Estimates, from a fitted model

Columns: ML-estimated C_12 [GPa]; ML-estimated Young's modulus [GPa]
Br6Cs2S, 9.7, 17.8